Estimated by a model fitted to DFT

[ML-estimated r2SCAN+rVV10] HgPo (110)/CaSe (100) (remark: this method failed a lab check: work of separation): interfacial work of separation = 0.49 J/m²
[ML-estimated r2SCAN+rVV10] Ta2Te3 (20-1)/PtS (101) (remark: this method failed a lab check: work of separation): interfacial work of separation = 0.52 J/m²
[ML-estimated r2SCAN+rVV10] NbTe4 (100)/NiSi2 (111): interfacial work of separation = 0.62 J/m²
[ML-estimated r2SCAN+rVV10] PrPt2 (110)/TmTl (100): interfacial work of separation = 3.46 J/m²
[ML-estimated r2SCAN+rVV10] rock salt-type TaC (110)–Sb (0001) interface (remark: this method has passed no lab check, and failed one on pairs that react): interfacial work of separation = 1.49 J/m²
[ML-estimated r2SCAN+rVV10] CrO2 (101)/AlB2 (0001): interfacial work of separation = 3.46 J/m²
[ML-estimated r2SCAN+rVV10] Ba3V2O8 (01-12)/rhombohedral BaTiO3 (11-20): interfacial work of separation = 1.13 J/m²
[ML-estimated r2SCAN+rVV10] I4/mcm Zr2Ni(101) on P-6m2 GaSe(0001) (remark: this method failed a lab check: work of separation): interfacial work of separation = 1.48 J/m²